These calculated values have been blurred a little, so none is exact.

Within approximate r2SCAN+rVV10 with HSE06 band edges, the VBO (BeS − Pb3O4) for the BeS(110)/Pb3O4(100) heterointerface comes to about 0.53 eV.
The unrelaxed work of separation W_sep for the 1T-TaSe2/BiOI monolayer contact, according to approximate r2SCAN+rVV10, is about 0.25 J/m2.
Density functional theory with approximate HSE06 hybrid DFT puts the dopant energy at the interface relative to that in bulk Si0.5Ge0.5 for C incorporated on Ge or Si sites at the boundary between the Si0.5Ge0.5 layer and the underlying Si(111) (impurity sheet density 1.95×10¹⁴ cm⁻²) (remark: the alloy is an ordered stand-in) at about -0.14 eV.
Here the 3D migration barrier for migration of the Zn(Ga)–V(Ga) pair in zinc-blende GaP (net charge -4) (remark: The guest and the vacancy have formal charges of one sign, so they may repel, and be kept together only by the definition) is given by approximate r2SCAN meta-GGA as 1.91 eV.
The table lists the approximate r2SCAN meta-GGA E_mig within the (0 1 0) plane for S(i) migration in ordered ferroelectric Hf0.5Zr0.5O2 (doubly negative) (remark: In r2SCAN a form with the displaced host atom further from the guest, or the host further rearranged, lies up to 0.2 eV below the lowest compact form) as 1.05 eV.
Within the approximate r2SCAN with HSE06 band edges approximation, the p-type Schottky barrier height for a-HfO2 with a crystalline Ti3V metal gate (remark: a learned potential made the glass; doubtful) takes the value 5.06 eV.
The approximate HSE06 hybrid DFT association energy (positive means attraction) for neutral defects for the B(Si)-O(N) associate in sinoite (Si2N2O) is 5.69 eV.
[approximate r2SCAN+rVV10] The interfacial work of separation for YNiBi(110) on top of CdTe(110) is 1.43 J/m2.
Entry for the Bi(Ge)-C(Ge) associate in Ge-I: approximate HSE06 hybrid DFT association energy (positive means attraction) for Bi(Ge)⁺ + C(Ge)⁰ → (Bi(Ge)-C(Ge))⁺ = 0.05 eV.
If you need the total energy with the impurity replacing In in the fourth atomic layer of In0.5Ga0.5P minus that with it at the main interface site for an interfacial Mn impurity occupying the Al, Ga or In site in the In0.5Al0.5P-on-In0.5Ga0.5P(001) heterostructure (impurity sheet density 1.55×10¹⁴ cm⁻²), approximate r2SCAN meta-GGA gives about 0.12 eV.
In the case of In for Si in plane 1 (site 1, with 2 Ti and 3 Si as neighbours) at a contact of amorphous Ti0.50Si0.50 on Si, sample 15, the segregation energy ΔE_seg vs. bulk from approximate r2SCAN (VASP, relaxed, spin orbit: False) is -1.1 eV.
The association energy (positive means attraction) for neutral defects for the Al(Ga)-C(O) associate in beta-Ga2O3 (C2/m, No. 12), according to approximate HSE06 hybrid DFT, is about -0.6 eV.
For the unrelaxed work of separation of largely disordered SrZr on amorphous Al2O3 (remark: a learned potential made the glass), approximate r2SCAN meta-GGA yields 2.81 J/m2.
The approximate r2SCAN+rVV10 result for the interfacial work of separation of Ir(001)/SrO-ended SrTiO3(001) (remark: the interface didn't stay intact; this method failed a lab check: a work of adhesion's change between two substrates) is 0.92 J/m2.
